Estimates, from a fitted model

compound | ML-estimated Debye temperature [kelvin]
AlDy2Li3O6: 497
ReScBa2O6: 451
Ni0.7Zr2Pd0.3: 218
SrPPt2.84Pd0.16: 195
C2H8KMn4O14: 407
Si2TmRu2 (No. 139): 354
Ga4Ge7Sb6: 281
TmPr: 166
PtBiS: 201
RePt3Ho (No. 129): 263
Mo5P0.4B2.6: 531
VAu: 283
Zn7Nb6Ca: 369
Ga3Tm6LaS15: 284
GePd2S (No. 225): 219
MgB4Pt3: 347
TlMo6Fe6: 381
PdGa2: 247
BiCrTl2Se4: 156
Ca5Si2Se2 (No. 64): 337
Li0.88Nb3N3.44O0.56: 467
LaNi2Pt2C: 282
InAs0.11Sb0.89 (No. 216): 209
CaIr0.8Ga0.2Ge: 260
Bi2Nb4O: 217
Y3Ir3O10F: 396
Ni2VSrSb2: 262
Li7Ga13: 316
Cr2AgLaS6: 299
Se2CuBr: 178
Mn3Pd: 347
RhCoBa3O6: 291